# A fitted model's guesses (not calculations)

Calculations on Zr4Hg4C3 [P321] with ML-DFT-HSE06 yield a predicted band gap of 0.0 eV. With ML-DFT-HSE06, we obtain for Hf₂SiSnO₈ [Cmc2₁, No. 36] a predicted band gap of 4.7 eV. With ML-HSEsol, we obtain for InTh3N5 [P3m1] a predicted band gap of 2.3 eV. Calculations on KSrSnTaO₆ [P1̄, No. 2] with ML-DFT-HSE06 yield a predicted band gap of 5.4 eV.